Estimates, from a fitted model

Columns: ML-estimated thermal conductivity λ [W/(cm K)]; ML-estimated Debye temperature [kelvins]; ML-estimated volume per atom [Å³]; ML-estimated formation enthalpy per atom [eV/atom]; ML-estimated Young modulus [GPa]
LiY0.4Lu0.6F4, 0.0411 380 11.7 -4.04 94
O8ReTb3, 0.0199 400 12.6 -3.18 185
Br6Cs2KSc (space group Fm-3m), 0.0059 140 37 -2.10 21.9
DySe2, 0.116 240 23 -1.73 96
PdCr1.4Sn0.6Se4, 0.0162 210 21 -0.56 59
Pr2Ge2O7, 0.0216 420 13.5 -2.89 140
Sr2AlO3F, 0.0311 520 13.2 -3.54 168
Hf3C0.2N3.8, 0.0467 460 10.9 -1.77 329
Cs2HfO6Se, 0.0173 290 17.8 -2.19 82
La10In8O27, 0.0426 400 14.8 -2.93 158
Sr1.2Ca2.8ErPr3O10, 0.0120 410 15.3 -3.51 152
AgB6Ba9GaO20, 0.0155 310 15.5 -2.90 74
Ca2O4Ti (space group Pbca), 0.0283 560 12.8 -3.42 170
Rb0.95Na0.05YO2 (space group R-3m), 0.0339 400 16.9 -3.04 131
BBiS3, 0.0112 210 21 -0.42 41.0
CaNiTe (space group F-43m), 0.0237 290 22 -0.99 91
CuCo0.78Sn1.22S4, 0.0153 310 18.9 -0.54 85
CaMgSi0.95Ge0.05O4, 0.0305 650 12.1 -3.32 148
Gd6FeSb2 (space group P-62m), 0.0319 200 28 -0.68 75
Br4Li2Mn, 0.0097 200 24 -1.57 27.5
Fe0.1875Ni0.0625TiS2 (space group P-3m1), 0.0164 400 17.7 -1.39 102
NaYTeO, 0.0252 260 22 -2.37 66
CsO8V3, 0.0159 320 15.1 -2.41 62
CoRhZr, 0.129 330 15.0 -0.55 200